Values estimated by a neural network for known or invented materials (not first-principles results)

[ML-r2SCAN with HSE06 band edges] ScB₂/β-Ga₂O₃(100) interface (remark: this method failed a lab check): hole barrier height = 4.1 eV
[ML-r2SCAN with HSE06 band edges] Os/SiGe(110) interface (remark: this method failed a lab check): hole barrier height = 0.4 eV
[ML-r2SCAN with HSE06 band edges] Sc3In on Ge(001) (remark: this method failed a lab check): hole barrier height = 0.4 eV
[ML-r2SCAN with HSE06 band edges] VCoSi/diamond(111) interface (remark: this method failed a lab check): hole barrier height = 1.2 eV
[ML-r2SCAN with HSE06 band edges] CoSi₂/GaN(0001̄) interface (remark: this method failed a lab check): hole barrier height = 2.9 eV
[ML-r2SCAN with HSE06 band edges] CoSi₂/ZnO(0001) interface (remark: this method failed a lab check): hole barrier height = 3.1 eV
[ML-r2SCAN with HSE06 band edges] InBi on AlGaAs2(110) (remark: this method failed a lab check): hole barrier height = 0.6 eV
[ML-r2SCAN with HSE06 band edges] RhSi/CdZnTe₂(110) interface (remark: this method failed a lab check): hole barrier height = 0.8 eV
[ML-r2SCAN with HSE06 band edges] Rh2Sn on ZnSe(001) (remark: this method failed a lab check): hole barrier height = 1.0 eV
[ML-r2SCAN with HSE06 band edges] Hf₂Ni/InGaAs₂(001) interface (remark: this method failed a lab check): hole barrier height = 0.6 eV
[ML-r2SCAN with HSE06 band edges] Ca₅Au₂/GaSb(110) interface (remark: this method failed a lab check): hole barrier height = 0.4 eV
[ML-r2SCAN with HSE06 band edges] Ni₂Ga₃/Si(111) interface (remark: this method failed a lab check): hole barrier height = 0.6 eV
[ML-r2SCAN with HSE06 band edges] Pt3Ga on InAlP2(001) (remark: this method failed a lab check): hole barrier height = 1.0 eV
[ML-r2SCAN with HSE06 band edges] Ti₂AlN/β-Ga₂O₃(001) interface (remark: this method failed a lab check): hole barrier height = 4.4 eV
[ML-r2SCAN with HSE06 band edges] YC₂/β-Ga₂O₃(001) interface (remark: this method failed a lab check): hole barrier height = 4.3 eV
[ML-r2SCAN with HSE06 band edges] Ni4B3 on β-Ga2O3(100) (remark: this method failed a lab check): hole barrier height = 3.9 eV